Machine-learning estimates, not calculations

{"compound": "4H-SiC", "system": "phosphorus on the silicon site beside barium replacing a silicon atom", "method": "ML-estimated HSE06", "binding energy for Ba_Si(-1) + P_Si(+1) → Ba_Si–P_Si(0) [eV]": 0.89}
{"compound": "zinc-blende ZnS", "system": "Hf at a site normally held by Zn directly beside a single Mo atom replacing Zn", "method": "surrogate HSE06", "remark": "shallow levels aren't counted", "energy of the +2/+1 transition below the conduction band bottom [eV]": 1.15}
{"compound": "zinc-blende SiGe", "system": "B_Ge substitutional defect with P on the Ge sublattice as its nearest neighbour, an ordered alloy", "method": "ML-estimated HSE06", "association energy for B_Ge(-1) + P_Ge(+1) → B_Ge–P_Ge(0) [eV]": 0.2}
{"compound": "2H-WSe2", "system": "I on Se's site next to Zr on W's site", "method": "surrogate HSE06", "binding energy (attraction positive) for I_Se(+1) + Zr_W(-1) → I_Se–Zr_W(0) [eV]": 0.68}